Os1 Pt1 Sb6 (space group No. 12) | ML-r2SCAN+rVV10 | shear modulus: 63 GPa
Ga2 Ge1 Sr1 (space group No. 62), (0 1 1) slab | ML-r2SCAN meta-GGA | work function: 2.92 eV
Zr5Np10Tl6Cu4Se30 (space group C2/m) | ML-r2SCAN+rVV10 (remark: without LO-TO splitting) | highest zone-center phonon: 234 cm⁻¹
Co4InO8 (space group Cm) | ML-r2SCAN+U (remark: without LO-TO splitting) | highest zone-center phonon: 695 cm⁻¹
Sb4 Sc3 (space group No. 71) | ML-r2SCAN meta-GGA | bulk modulus: 67 GPa
Cu2PtSiSe3S (space group Cm) | ML-HSE06, on the structure from r2SCANh | electronic permittivity in HSE06: 10.6
Pd(111) on TaN(11−20) (ε-TaN structure) | ML-r2SCAN+rVV10 (remark: this method failed a lab check) | work of separation: 2.60 J/m²
a-In20.8Al10.4Sn7.3O61.5 | ML-r2SCAN with HSE06's shift (remark: a learned potential made the glass; this method failed a lab check) | estimated Tauc gap: 2.58 eV
film of cubic C(100) on monoclinic AlGa3N4(010) [wurtzite (11-20)] | ML-r2SCAN+rVV10 (remark: this method failed a lab check) | work of separation: 4.30 J/m²
O3 Sn1 Zr1 (space group No. 148), neutral Sn vacancy (VSn), Sn-rich regime | ML-r2SCAN meta-GGA | formation energy: 3.40 eV
amorphous Bi69Mo31 oxide | ML-r2SCAN with HSE06's shift (remark: a learned potential made the glass; this method failed a lab check) | estimated Tauc gap: 3.47 eV
a-Ti18.7Zr10.5Nb3.6O67.3 | ML-r2SCAN+rVV10 (remark: a learned potential made the glass) | density: 4.58 g/cm³